Approximate values from a learned model for known or invented materials.

[ML-r²SCAN] Nb3Sr2 [R-3c], (0001) surface: surface energy γ = 0.39 J m⁻²
[ML-HSE] BaSr2F6 [I4/mmm], Sr-site Sm (remark: further charges may be stable; 4f levels left out): charge-state transition level (1+/0) referenced to the VBM = 8.08 eV
[ML-r²SCAN with hybrid band edges] Er0.6Sc0.4O1.5 on GaN (remark: a learned potential made the glass; this method failed a lab check; 4f levels left out): ΔE_c (insulator relative to the semiconductor) = 1.51 eV
[ML-r²SCAN with HSE06's shift] germanium tantalum oxide glass (Ge0.75Ta0.25O2.125) (remark: a learned potential made the glass; this method failed a lab check): estimated Tauc gap energy E_T = 5.05 eV
[ML-r²SCAN with HSE06's shift] Hf27.8Zr6.5O59.8N5.9 glass (remark: a learned potential made the glass; this method failed a lab check): estimated Tauc gap energy E_T = 4.27 eV
[ML-r²SCAN] Er5Ga3/GaN (000-1): interfacial energy per unit area (γ_int) = -0.10 J m⁻²
[ML-r²SCAN+rVV10 with HSE06 band edges] Sn (100) in contact with scheelite-structured LiYF4 (101): Φ_Bn = 4.06 eV
[ML-HSE] Rb2Sr2Mn6SO16 [P-1], (1-10) slab, from the bulk band edges: IP = 5.72 eV
[ML-r²SCAN+rVV10] Se-S-Zr glass (20 at.% S and 3 at.% Zr, balance Se) (remark: a learned potential made the glass): gravimetric density = 3.81 g/cm^3
[ML-r²SCAN] YNiGa3 [I-4m2]: shear elastic modulus = 47.8 GPa
[ML-r²SCAN] BaAgC [P6_3/mmc]: estimated energy band gap = 0.00 eV
[ML-r²SCAN] SrCa8Be3N8 [F-43m]: E_form = -0.97 eV/atom
[ML-r²SCAN with HSE06's shift] silicon boron titanium oxide glass (Si0.69B0.2Ti0.11O1.9) (remark: a learned potential made the glass; this method failed a lab check): estimated Tauc gap energy E_T = 5.18 eV
[ML-r²SCAN+rVV10 with HSE06 band edges] NiS (11-20) (R3m)/BaTiO3 (100) (Amm2) (remark: this method failed a lab check): Φ_Bn = 1.11 eV
[ML-r²SCAN] Mg2ZrO4 [Pbam]: shear elastic modulus = 83 GPa
[ML-r²SCAN] Ca2Sn16GeIr2 [Fm-3m], neutral vacancy on the Ir sublattice, Ir-rich: E_form = 2.35 eV
[ML-DD-RSH-CAM with spin-orbit coupling] Be3HgTe2MoO11 [P-1]: estimated energy band gap = 5.27 eV
[ML-r²SCAN+rVV10 with HSE06 band edges] CrB4 (101) (Pnnm)/Cu2SnS3 (010) (Cc) (remark: this method failed a lab check): Φ_Bn = -0.18 eV
[ML-r²SCAN+rVV10] amorphous Si48Al45Ca7 oxide (remark: a learned potential made the glass): gravimetric density = 2.60 g/cm^3
[ML-DD-r²SCANH with spin-orbit coupling] Li2HgKCl4 [I-42m]: estimated energy band gap = 3.81 eV
[ML-r²SCAN] ScPt4Zn11 [P4/mmm]: Drude plasma frequency = 5.28 eV
[ML-r²SCAN] CaMgGa3 [I-4m2]: estimated energy band gap = 0.00 eV
[ML-r²SCAN+rVV10 with HSE06 band edges] RuSb2 (110) (Pnnm) with a ZnP2 (001) (P4_32_12) overlayer: ΔE_v (film relative to the substrate) = -0.36 eV
[ML-r²SCAN+rVV10] P42/mnm MgF2(100) on I4/mmm Ba4Sb2Se(001) (remark: this method failed a lab check): work of separation per unit area = 0.57 J m⁻²